The numbers that follow are not calculations or measurements: all are machine-learned estimates of what the specified method would give. Some random noise has been added.

With exchange and correlation described by ML-estimated r2SCAN, the separation energy per unit area (after relaxation, impurity kept on the side that minimizes the energy) for an overlayer of Sb (0001) on Si-terminated W5Si3 (110) (W5Si3 type) with N at 1.88 monolayer coverage at the buried interface (remark: not checked against measurements) is 0.1 J/m2.
With the ML-estimated r2SCAN functional, the best-site segregation energy (interface minus semiconductor interior) for an interstitial Cl atom at the Ni/Si (001) interface (remark: an idealized interface) works out to -3.2 eV.
For Cd on Sn's site next to In on Sn's site in rutile SnO2 (P42/mnm), the E_b for neutral pair from neutral constituents (energy cost of separating the pair) at the ML-estimated HSE06 level of theory is 0.2 eV.
The ML-estimated r2SCAN number for the segregation energy (minimum dopant energy over interface sites minus its energy within the semiconductor) of an interface between Ta0.7Ga0.3O2.2 and Si (001) containing a single In atom replacing Si (remark: an idealized interface; a learned potential made the glass) is 0.1 eV.
The binding energy (cost of moving the two defects far apart, all species neutral) obtained with ML-estimated HSE06 for the Sn_W substitutional defect and the Mn_W substitutional defect in adjacent positions in the ML WS2 lattice is about 1.1 eV.
For a pair made of the Fe interstitial and the C interstitial (Fe_i–C_i) in ZB indium(III) phosphide, the binding energy for neutral defects (energy cost of separating the pair) expected from ML-estimated HSE06 is 2.8 eV.
Result for the Sr_{Si}-Sc_{i} associate in diamond cubic Si (Fd-3m), ML-estimated HSE06 level, binding energy (positive if they attract) (between neutral defects): 2.77 eV.
The ML-estimated r2SCAN value of the interfacial segregation energy for C on a host lattice site at the interface between Nb3Ga2 and Si (110) (remark: an idealized interface) is about -0.8 eV.
The short answer is that the ML-estimated r2SCAN work of separation (relaxed, with the impurity staying on whichever surface gives the lower energy) for Cu (111) on SrO-terminated SrTiO3 (001) (cubic perovskite type) with a sheet density of 9.2e14 F atoms per cm² between them (remark: not checked against measurements) is 0.9 J/m2.
As for a Cu–Zr defect pair (Cu_Y–Zr_Y) in cubic yttria, the E_bind (neutral defects, energy released on pairing) with ML-estimated HSE06 comes out at about 3.7 eV.
Within the ML-estimated r2SCAN approximation, the relaxed work of separation (cost per unit area of detaching the film, with the impurity on the more favourable face) for In (101) on HfO2 (100) (polar orthorhombic hafnia structure) with a sheet density of 4.0e14 O atoms per cm² where the two meet (remark: not checked against measurements) takes the value 1.3 J/m2.
Using ML-estimated r2SCAN, we find that the segregation energy per atom (most stable interface position minus a position inside the semiconductor) for the Al_Si substitutional defect placed at the Zr3Cu4Si2-on-Si (110) interface (remark: an idealized interface) is -1.41 eV.
If you need the segregation energy (negative when the best interface site is more stable than a site inside the semiconductor) for substitutional Bi where HfN meets Si (001) (remark: an idealized interface), ML-estimated r2SCAN gives -0.2 eV.
Turning to the Mo (110)/Ni2Si (100) (Co2Si type) interface with Cl at 9.0 atoms per nm² (remark: this method has passed no lab check, and failed one on pairs that react), the ML-estimated r2SCAN+rVV10 relaxed separation energy per unit area amounts to about 0.6 J/m2.
